1. amorphous Sb oxynitride with 20% N: ML-r2SCAN (remark: a learned potential made the glass) ΔE_form -1.39 eV per atom
2. cubic RbF(100)/cubic BP(110) heterojunction: ML-r2SCAN+rVV10 with HSE06 band edges hole barrier from RbF into BP -1.38 eV